Estimated by a model fitted to DFT

[ML-predicted HSE06] B4 zinc monoxide, complex formed by a cobalt interstitial defect and a vanadium interstitial defect: binding energy Eb (Co_i^+2 + vanadium_i^+3 -> (Co_i-vanadium_i)^+5, positive means attraction) = -1.94 eV
[estimated HSE06] anatase titanium(IV) oxide (space group I4_1/amd, No. 141), iron–niobium defect pair (Fe_Ti–Nb_Ti): binding energy Eb (Fe_Ti^+1 + Nb_Ti^+1 + h⁺ -> (Fe_Ti-Nb_Ti)^+3, positive means attraction) = -0.03 eV
[ML-HSE06] diamond cubic elemental silicon (space group Fd-3m, No. 227), silver–oxygen defect pair (Ag_Si–O_i): binding energy Eb (Ag_Si^+1 + O_i^0 -> (Ag_Si-O_i)^+1, positive means attraction) = 0.64 eV
[surrogate HSE06] bixbyite diindium trioxide, complex formed by a hydrogen interstitial defect and a vanadium interstitial defect: binding energy Eb (H_i^+1 + vanadium_i^+1 + e⁻ -> (H_i-vanadium_i)^+1, positive means attraction) = -0.01 eV
[ML-estimated HSE06] 4H-carborundum (space group P6_3mc, No. 186), chlorine–molybdenum defect pair (Cl_C–Mo_C): binding energy Eb (Fermi energy at the valence band edge, positive means attraction) = -1.92 eV
[surrogate HSE06] monoclinic hafnium(IV) oxide, copper–copper defect pair (Cu_Hf–Cu_i): binding energy Eb (Cu_Hf^-3 + Cu_i^-1 -> (Cu_Hf-Cu_i)^-4, positive means attraction) = 0.32 eV
[surrogate HSE06] corundum (aluminum(III) oxide), sulfur–yttrium defect pair (S_O–Y_Al): binding energy Eb (Fermi energy at the valence band edge, positive means attraction) = 0.82 eV
[ML-predicted HSE06] monoclinic ZrO2 (space group P21/c), interstitial Cu next to interstitial H: binding energy Eb (Cu_i^+1 + H_i^+1 -> (Cu_i-H_i)^+2, positive means attraction) = 0.07 eV
[estimated HSE06] carbon (space group Fd-3m), complex formed by substitutional Mn and interstitial C: binding energy Eb (Fermi energy at the valence band edge, positive means attraction) = 2.33 eV
[ML-predicted HSE06] wurtzite AlN (space group P63mc), vacancy of Al next to interstitial N: binding energy Eb (neutral defects, positive means attraction) = 4.38 eV
[surrogate HSE06] zincblende gallium monoarsenide (space group F-43m, No. 216), iodine–cobalt defect pair (I_As–Co_i): binding energy Eb (I_As^0 + Co_i^+1 -> (I_As-Co_i)^+1, positive means attraction) = 0.16 eV
[ML-HSE06] β-Ga2O3 (space group C2/m), Sc on Ga's site next to Ta on Ga's site: binding energy Eb (Sc_Ga^0 + Ta_Ga^+1 -> (Sc_Ga-Ta_Ga)^+1, positive means attraction) = 0.12 eV
[surrogate HSE06] α-quartz silicon(IV) oxide, yttrium–potassium defect pair (Y_Si–K_i): binding energy Eb (Y_Si^-1 + K_i^-1 -> (Y_Si-K_i)^-2, positive means attraction) = -0.03 eV
[ML-predicted HSE06] A-lanthanum sesquioxide, arsenic–niobium defect pair (As_O–Nb_La): binding energy Eb (neutral defects, positive means attraction) = 2.43 eV
[ML-predicted HSE06] wurtzite GaN (space group P63mc), As on N's site next to Hf on Ga's site: binding energy Eb (As_N^0 + Hf_Ga^+1 -> (As_N-Hf_Ga)^+1, positive means attraction) = -0.17 eV
[estimated HSE06] ordered Hf0.5Zr0.5O2 (space group Pc, No. 7), phosphorus–vacancy defect pair (P_Hf–V_Hf), ordered alloy phase: binding energy Eb (P_Hf^-1 + V_Hf^-4 -> (P_Hf-V_Hf)^-5, positive means attraction) = 0.25 eV